These calculated values have been blurred a little, so none is exact

compound, symmetry, case, theory, remark, result
bulk hexagonal BN, -, N substituting for B in the first coordination shell of the N_B substitutional defect, approximate HSE06, -, binding energy (positive if they attract) (N_B(+1) + N_B(+1) → N_B–N_B(+2)) -1.12 eV
θ-Al2O3, -, substitutional Ga on the Al sublattice next to Mg substituting for Al, approximate HSE06, -, energy released by the reaction Ga_Al(0) + Mg_Al(0) → Ga_Al–Mg_Al(0) -0.15 eV
m-HfO2, -, complex of a Nb_Hf substitution and interstitial F, approximate HSE06, Nb_Hf–F_i can rearrange into a lower defect; F_i can rearrange into a lower defect, energy released by the reaction Nb_Hf(-1) + F_i(-1) → Nb_Hf–F_i(-2) -0.22 eV
bixbyite In2O3, -, Zn substituting for In beside a W atom occupying an In site, approximate HSE06, -, binding energy (positive if they attract) (W_In(+3) + Zn_In(-1) → W_In–Zn_In(+2)) 1.67 eV
germanium, -, nearest-neighbor pair of silicon at a germanium site and sulfur in place of one germanium atom, approximate HSE06, -, energy gain upon S_Ge(0) + Si_Ge(0) → S_Ge–Si_Ge(0) 0.33 eV
alpha-quartz SiO2, -, vacancy left by a missing Si atom directly beside Zr substituting for Si, approximate HSE06, Zr_Si–v_Si can rearrange into a lower defect, neutral-state association energy 2.35 eV
w-AlN, -, Zn_Al-H_i pair, approximate HSE06, -, binding energy at E_F = mid-gap 1.35 eV
InGaZnO4, P2/m, "nearest-neighbor pair of interstitial H and a Zn vacancy, an ordered alloy", approximate HSE06, -, binding energy with the Fermi level at mid-gap 2.22 eV
Si2N2O, Cmc21, V_Si-H_i pair, approximate HSE06, v_Si–H_i(-3) may not be converged; the host may rearrange around v_Si(-2); v_Si can rearrange into a lower defect, charge-conserving binding energy for v_Si(-2) + H_i(-1) → v_Si–H_i(-3) 4.67 eV
B1 MgO, -, nearest-neighbor pair of a Mg vacancy and substitutional N on the O sublattice, approximate HSE06, N_O–v_Mg can rearrange into a lower defect, association energy for N_O(0) + v_Mg(-2) → N_O–v_Mg(-2) 0.21 eV
diamond cubic Si, Fd-3m, iron atom at an interstitial site beside a zinc atom occupying a silicon site, approximate HSE06, -, reaction energy gain for Zn_Si(-2) + Fe_i(+1) → Zn_Si–Fe_i(-1) 1.46 eV
zinc-blende InP, -, C_P-Sn_In pair, approximate HSE06, -, "binding energy, neutral complex from neutral partners 2.38 eV"
4H-silicon carbide, -, vanadium atom occupying a silicon lattice site complexed with a boron atom occupying a silicon lattice site, approximate HSE06, -, binding energy (positive if they attract) (Fermi level at the conduction band's bottom) -0.49 eV
HfZrO4, Pc, "La_Hf-Y_Zr pair, an ordered alloy", approximate HSE06, the host may rearrange around La_Hf–Y_Zr(+1); the host may rearrange around La_Hf(+1), association energy for La_Hf(+1) + Y_Zr(0) → La_Hf–Y_Zr(+1) 1.16 eV
zinc-blende CdTe, -, Cl atom occupying a Te site beside As replacing a Te atom, approximate HSE06, -, binding energy (positive if they attract) (between neutral defects) 1.95 eV
2H-MoS2, P63/mmc, complex of W on the Mo site and a H atom at an interstitial site, approximate HSE06, -, reaction energy gain for W_Mo(0) + H_i(+1) → W_Mo–H_i(+1) -0.13 eV
monoclinic ZrO2, -, La on Zr's site next to N on O's site, approximate HSE06, the host may rearrange around La_Zr–N_O(+5); La_Zr–N_O(+5) may not be converged, binding energy (positive if they attract) (La_Zr(0) + N_O(+5) → La_Zr–N_O(+5)) 1.22 eV
wurtzite GaN, -, Fe at a Ga site next to Sn at a Ga site, approximate HSE06, -, neutral binding energy 0.85 eV
cubic BAs, F-43m, C_As-V_B pair, approximate HSE06, -, binding energy of the complex formed via C_As(-1) + v_B(-2) → C_As–v_B(-3) -0.16 eV
zinc-blende GaSb, F-43m, Si on Sb's site next to a vacancy of Ga, approximate HSE06, Si_Sb–v_Ga can rearrange into a lower defect, complex binding energy for total charge -1 0.16 eV
beta-Ga2O3, C2/m, F at a site normally held by O immediately neighbouring an empty Ga lattice site, approximate HSE06, v_Ga can rearrange into a lower defect, E_B (neutral) 4.18 eV
zinc-blende GaP, -, complex of zinc substituting for gallium and a missing gallium atom, approximate HSE06, Zn_Ga–v_Ga can rearrange into a lower defect; v_Ga can rearrange into a lower defect, binding energy for Zn_Ga(-1) + v_Ga(-3) → Zn_Ga–v_Ga(-4) -1.32 eV